| Crystal | Method | Remark | Result |
|---|---|---|---|
| Sm0.7Zn0.3O1.35/4H-SiC interface | ML-r²SCAN with hybrid band edges | a learned potential made the glass; this method failed a lab check; 4f levels left out | conduction band lineup (Sm0.7Zn0.3O1.35 measured from 4H-SiC) -0.60 eV |
| Hf0.6Pr0.4O1.1N0.47/GaN interface | ML-r²SCAN with hybrid band edges | a learned potential made the glass; this method failed a lab check; 4f levels left out | conduction band lineup (Hf0.6Pr0.4O1.1N0.47 measured from GaN) 1.21 eV |
| Si0.8Ta0.2O2.1/ML WS2 interface | ML-r²SCAN with hybrid band edges | a learned potential made the glass; this method failed a lab check | conduction band lineup (Si0.8Ta0.2O2.1 measured from WS2) 1.80 eV |
| SrSiO3/ML MoS2 interface | ML-r²SCAN with hybrid band edges | a learned potential made the glass; this method failed a lab check | conduction band lineup (SrSiO3 measured from MoS2) 3.52 eV |
| amorphous BYO3 on 4H-SiC | ML-r²SCAN with hybrid band edges | a learned potential made the glass; this method failed a lab check | conduction band lineup (BYO3 measured from 4H-SiC) 1.36 eV |
| Mg0.6Ge0.4O1.4/InGaAs2 interface | ML-r²SCAN with hybrid band edges | a learned potential made the glass; this method failed a lab check | conduction band lineup (Mg0.6Ge0.4O1.4 measured from InGaAs2) 2.00 eV |
| Ge0.9Hf0.1O1.22N0.52/GaN interface | ML-r²SCAN with hybrid band edges | a learned potential made the glass; this method failed a lab check | conduction band lineup (Ge0.9Hf0.1O1.22N0.52 measured from GaN) 0.78 eV |
| amorphous SiTiO4 on GaN | ML-r²SCAN with hybrid band edges | a learned potential made the glass; this method failed a lab check | conduction band lineup (SiTiO4 measured from GaN) 1.61 eV |
| amorphous Ge0.8B0.2O1.9 on GaN | ML-r²SCAN with hybrid band edges | a learned potential made the glass; this method failed a lab check | conduction band lineup (Ge0.8B0.2O1.9 measured from GaN) 1.41 eV |
| Al0.9Ge0.1O1.33N0.15/GaN interface | ML-r²SCAN with hybrid band edges | a learned potential made the glass; this method failed a lab check | conduction band lineup (Al0.9Ge0.1O1.33N0.15 measured from GaN) 2.14 eV |
| Si0.6Nb0.4O2.2/GaN interface | ML-r²SCAN with hybrid band edges | a learned potential made the glass; this method failed a lab check | conduction band lineup (Si0.6Nb0.4O2.2 measured from GaN) 1.58 eV |
| amorphous Sc0.6Ga0.4O1.5 on SiGe3 | ML-r²SCAN with hybrid band edges | a learned potential made the glass; this method failed a lab check | conduction band lineup (Sc0.6Ga0.4O1.5 measured from SiGe3) 1.68 eV |
| Al0.9In0.1O1.5/4H-SiC interface | ML-r²SCAN with hybrid band edges | a learned potential made the glass; this method failed a lab check | conduction band lineup (Al0.9In0.1O1.5 measured from 4H-SiC) 0.00 eV |
| CaO/4H-SiC interface | ML-r²SCAN with hybrid band edges | a learned potential made the glass; this method failed a lab check | conduction band lineup (CaO measured from 4H-SiC) -0.60 eV |
| LaTaO4/ML MoS2 interface | ML-r²SCAN with hybrid band edges | a learned potential made the glass; this method failed a lab check | conduction band lineup (LaTaO4 measured from MoS2) 2.74 eV |
| Zr0.9Hf0.1O1.71N0.19/4H-SiC interface | ML-r²SCAN with hybrid band edges | a learned potential made the glass; this method failed a lab check | conduction band lineup (Zr0.9Hf0.1O1.71N0.19 measured from 4H-SiC) 0.08 eV |
| Hf0.4Si0.6O2/Ge interface | ML-r²SCAN with hybrid band edges | a learned potential made the glass; this method failed a lab check | conduction band lineup (Si0.6Hf0.4O2 measured from Ge) 3.72 eV |
| amorphous Ti0.6Ca0.4O1.6 on GaN | ML-r²SCAN with hybrid band edges | a learned potential made the glass; this method failed a lab check | conduction band lineup (Ti0.6Ca0.4O1.6 measured from GaN) 1.20 eV |
| Nb2Be2O7/4H-SiC interface | ML-r²SCAN with hybrid band edges | a learned potential made the glass; this method failed a lab check | conduction band lineup (Nb2Be2O7 measured from 4H-SiC) -0.05 eV |
| TbLuO3/GaN interface | ML-r²SCAN with hybrid band edges | a learned potential made the glass; this method failed a lab check; 4f levels left out | conduction band lineup (TbLuO3 measured from GaN) 1.28 eV |
| Hf0.8Y0.2S1.63N0.18/GaN interface | ML-r²SCAN with hybrid band edges | a learned potential made the glass; this method failed a lab check | conduction band lineup (Hf0.8Y0.2S1.63N0.18 measured from GaN) 0.93 eV |
| amorphous Ba0.7Si0.3O0.95N0.24 on GaAs | ML-r²SCAN with hybrid band edges | a learned potential made the glass; this method failed a lab check | conduction band lineup (Ba0.7Si0.3O0.95N0.24 measured from GaAs) 1.29 eV |
| Si0.6Sc0.4O1.8/InAlAs2 interface | ML-r²SCAN with hybrid band edges | a learned potential made the glass; this method failed a lab check | conduction band lineup (Si0.6Sc0.4O1.8 measured from InAlAs2) 2.67 eV |
| amorphous Be0.6Hf0.4O1.4 on Si3Ge | ML-r²SCAN with hybrid band edges | a learned potential made the glass; this method failed a lab check | conduction band lineup (Be0.6Hf0.4O1.4 measured from Si3Ge) 2.32 eV |
| Nb0.7La0.3O2.2/InGaAs2 interface | ML-r²SCAN with hybrid band edges | a learned potential made the glass; this method failed a lab check | conduction band lineup (Nb0.7La0.3O2.2 measured from InGaAs2) 1.92 eV |
| Al0.5Dy0.5O1.09N0.27/InGaSb2 interface | ML-r²SCAN with hybrid band edges | a learned potential made the glass; this method failed a lab check; 4f levels left out | conduction band lineup (Al0.5Dy0.5O1.09N0.27 measured from InGaSb2) 2.65 eV |
| amorphous Al0.9Ti0.1O1.13N0.28 on 4H-SiC | ML-r²SCAN with hybrid band edges | a learned potential made the glass; this method failed a lab check | conduction band lineup (Al0.9Ti0.1O1.13N0.28 measured from 4H-SiC) 0.43 eV |
| Ta0.6Dy0.4O2.1/4H-SiC interface | ML-r²SCAN with hybrid band edges | a learned potential made the glass; this method failed a lab check; 4f levels left out | conduction band lineup (Ta0.6Dy0.4O2.1 measured from 4H-SiC) 0.31 eV |
| ZrN0.36O1.45/ML WS2 interface | ML-r²SCAN with hybrid band edges | a learned potential made the glass; this method failed a lab check | conduction band lineup (Zr1O1.45N0.36 measured from WS2) 1.23 eV |
| MgO/ML WS2 interface | ML-r²SCAN with hybrid band edges | a learned potential made the glass; this method failed a lab check | conduction band lineup (MgO measured from WS2) 2.62 eV |
| B0.7Nb0.3O1.8/GaN interface | ML-r²SCAN with hybrid band edges | a learned potential made the glass; this method failed a lab check | conduction band lineup (B0.7Nb0.3O1.8 measured from GaN) 1.63 eV |
| amorphous AlScO3 on Ga2AsP | ML-r²SCAN with hybrid band edges | a learned potential made the glass; this method failed a lab check | conduction band lineup (AlScO3 measured from Ga2AsP) 1.88 eV |